Wherever a method is named below, the value is a machine-learned estimate of what it would give, not a calculation or measurement. Some random noise has been added.

If ML-r2SCAN is used for a film of Ag(111) on SiO2(111) (α-cristobalite structure) with 1.00 ML of Ti at the interface (remark: not checked against measurements), the resulting relaxed separation energy per unit area is about 2.23 J/m2.
For a layer of CuAu(101) on a substrate of Zr-ended aluminium diboride-type ZrB2(0001) with 10.3 Cl atoms per square nanometre sandwiched between them (remark: this method has passed no lab check, and failed one on pairs that react), ML-r2SCAN+rVV10 gives the relaxed adhesion energy (work per area to split the interface, minimized over which surface keeps the impurity) as about 0.5 J/m².
The ML-r2SCAN prediction for the work of separation (relaxed separated slabs minus the joined interface, per unit area, with the impurity on its preferred side) of Fe(110) on Co-ended CoSi(111) (FeSi structure) with Mn at an areal density of 13.6 nm^-2 where the two meet (remark: not checked against measurements) is 4.6 J/m².
In the case of a film of RuAl(110) on orthorhombic perovskite-type SrHfO3(001) with Ti at 12.8 atoms per nm² at the interface (remark: this method failed a lab check: a work of adhesion's change between two substrates), the relaxed separation work (lower of the values for leaving the impurity on the film or on the substrate) from ML-r2SCAN+rVV10 is about 2.3 J/m2.
